| Formula | Symmetry | System | Theory | Remark | Result |
|---|---|---|---|---|---|
| CuBe2AlS4 (100) | P2, no. 3 | - | an ML model of the study of adsorption in HSE06+D4 (starting from r²SCAN's structures) | - | adsorption energy of CO by HSE06+D4 -0.87 eV |
| ordered CsI0.75Br0.25 | Cmmm, no. 65 | - | ML-r²SCAN+rVV10 | - | hole mass 3.4 m_e |
| Mg7Ag2 | P-3m1, no. 164 | - | ML-r²SCAN | - | formation energy -0.06 eV/atom |
| CdCrO4 | Cmcm, no. 63 | O vacancy | ML-r²SCAN with HSE06 band edges | further charges may be stable | transition level above valence band (+1/0) 2.57 eV |